These calculated values have been blurred a little, so none is exact

formula & symmetry & system & functional & remark & Eb (N_O⁵⁺ + Nb_Hf⁺ ⇌ (N_O-Nb_Hf)⁶⁺, > 0 is attractive) [eV] \\
\hline
monoclinic HfO2 & P21/c & N on O's site next to Nb on Hf's site & approximate DFT-HSE06 & N_O–Nb_Hf(+6) may not be converged; N_O(+5) may not be converged & -1.28 \\